Surrogate-model predictions

| Compound | Functional | Remark | Work of separation [J/m²] |
|---|---|---|---|
| film of AlB2(10-11) [P6/mmm] on Y2BiO2(001) [I4/mmm] | surrogate r2SCAN+rVV10 | - | 2.26 |
| film of TaSb2(20-1) [C2/m] on NbP(001) [I41md] | surrogate r2SCAN+rVV10 | - | 2.89 |
| film of HfH2(101) [I4/mmm] on Cr3C(010) [Pnma] | surrogate r2SCAN+rVV10 | - | 3.95 |
| film of LaYO3(001) [Pnma] on AlInAs2(100) [P-4m2] [zincblende (110)] | surrogate r2SCAN+rVV10 | - | 1.85 |
| film of YZn(100) [Pm-3m] on MgF2(101) [P42/mnm] | surrogate r2SCAN+rVV10 | this method failed a lab check: work of separation | 1.08 |
| film of TbAs(100) [Fm-3m] on C(111) [Fd-3m] | surrogate r2SCAN+rVV10 | this method failed a lab check: work of separation | 2.89 |
| film of Co2MnAl(111) [Fm-3m] on Zr2Ni(211) [I4/mcm] | surrogate r2SCAN+rVV10 | - | 4.42 |
| C2/c Nb2O5(100) on P41212 SiO2(101) | surrogate r2SCAN+rVV10 | - | 2.63 |
| Fm-3m Pd(100) on P63/mmc Re(0001) | surrogate r2SCAN+rVV10 | - | 4.81 |
| Hf(0001)/WO2(100) (tugarinovite type) interface | surrogate r2SCAN+rVV10 | this method has passed no lab check, and failed one on pairs that react | 3.43 |
| CuPd(110) on LiF(001) (rock salt structure) | surrogate r2SCAN+rVV10 | this method failed a lab check: a work of adhesion's change between two substrates | 0.44 |
| P63/mmc SrCuAs(10-12) on I41/amd Mg2NF(101) | surrogate r2SCAN+rVV10 | - | 1.03 |
| film of LaTe(100) [Fm-3m] on Nb(110) [Im-3m] | surrogate r2SCAN+rVV10 | - | 1.84 |
| film of TaO2(110) [P42/mnm] on Pt3Si(110) [C2/m] | surrogate r2SCAN+rVV10 | - | 1.89 |
| film of RuTe2(111) [Pa-3] on FeGa3(111) [P42/mnm] | surrogate r2SCAN+rVV10 | - | 1.98 |
| film of Cu(110) [Fm-3m] on Ni3Se2(01-12) [R32] | surrogate r2SCAN+rVV10 | - | 1.95 |